Provenance: each value below was estimated by a machine-learned model emulating the named method, and none was calculated or measured. Some random noise has been added.

This section concerns Pb(111) on rock salt-type NaCl(110) with H at a coverage of 0.20 ML between them (remark: not checked against measurements), whose relaxed separation work in ML-estimated r2SCAN is 0.1 J/m².
This section concerns an overlayer of Cd(0001) on anti-rutile-type Ti2N(110) with 1.43 ML of Cl at the buried interface (remark: not checked against measurements), whose interfacial work of separation (both surfaces relaxed, impurity retained by the one that binds it more strongly) in ML-estimated r2SCAN is about 0.49 J/m2.
For the relaxed separation work for an overlayer of Cd(0001) on Al-ended aluminium diboride-type AlB2(0001) with 5.5 atoms/nm² of B at the buried interface (remark: this method has passed no lab check, and failed one on pairs that react), the ML-estimated r2SCAN+rVV10 value is 0.71 J/m2.
System: Ru(0001) bonded to MnP-type IrSi(011) with 5.8 atoms/nm² of S in between (remark: this method has passed no lab check, and failed one on pairs that react); functional: ML-estimated r2SCAN+rVV10; interfacial work of separation: 1.48 J/m2.
Result for the NiAl(110)-on-MgF2(110) (rutile structure) interface carrying an amount of Mn equivalent to 3/4 ML (remark: this method failed a lab check: a work of adhesion's change between two substrates), ML-estimated r2SCAN+rVV10 level, relaxed work of adhesion: about 0.6 J/m².
For a system consisting of rock salt-type LiCl(001) coated with Pt(001), with 2.9e14 O atoms per square centimetre at the boundary (remark: not checked against measurements), the ML-estimated r2SCAN relaxed work of adhesion is 0.4 J/m2.
The relaxed work of adhesion for the Cd(0001)/tetragonal zirconia-type HfO2(001) boundary decorated with a sheet density of 5.6e14 B atoms per cm² (remark: this method failed a lab check: a work of adhesion's change between two substrates), according to ML-estimated r2SCAN+rVV10, is 0.6 J/m².
With ML-estimated r2SCAN, the work of separation (relaxed separated slabs minus the joined interface, per unit area, with the impurity on its preferred side) for the Au(001)/rock salt-type MgO(001) boundary decorated with C impurities at 8.8e14 cm⁻² (remark: not checked against measurements) is 0.0 J/m2.
Applied to the Mo(110)/C-ended W2C(110) (ζ-Fe2N structure) junction incorporating a sheet density of 7.5e14 S atoms per cm² (remark: not checked against measurements), ML-estimated r2SCAN gives the interfacial work of separation as about 0.71 J/m².
ML-estimated r2SCAN+rVV10 puts the work of separation for the Sn(100)/rock salt-type LiF(001) interface with Cl at 11.3 atoms per nm² (remark: this method failed a lab check: a work of adhesion's change between two substrates) at about 0.32 J/m2.
Property: relaxed work of separation; system: the Ru(0001)/LiAlO2(100) (γ-LiAlO2 structure) stack with a sheet density of 4.2e14 F atoms per cm² between the layers (remark: not checked against measurements); ML-estimated r2SCAN value: 0.5 J/m2.
In this work, the work of adhesion (energy per area to part the interface into relaxed surfaces, leaving the impurity where the energy is lower) for a film of Pb(111) on NaCl(110) (rock salt structure) with an amount of B equivalent to 0.40 ML at the interface (remark: not checked against measurements) at the ML-estimated r2SCAN level is 0.2 J/m².
For reference, the ML-estimated r2SCAN+rVV10 relaxed separation work (lower of the values for leaving the impurity on the film or on the substrate) for the Pd(111)-on-rock salt-type BaO(001) interface carrying 11.7 atoms/nm² of C (remark: this method failed a lab check: a work of adhesion's change between two substrates) is 1.7 J/m2.
